Values estimated by a neural network

[ML-r2SCAN] triclinic GeMoS4 (P-1, triclinic): bulk modulus = 23.4 GPa
[ML-r2SCAN+rVV10] triclinic SnMoSe5 (P1, triclinic): bulk modulus = 27.1 GPa
[ML-r2SCAN+rVV10] tetragonal Ta7MgCo4Ge3Si (P4mm, tetragonal): bulk modulus = 190 GPa
[ML-r2SCAN] tetragonal ZnAl2SiN4 (I-42m, tetragonal): bulk modulus = 214 GPa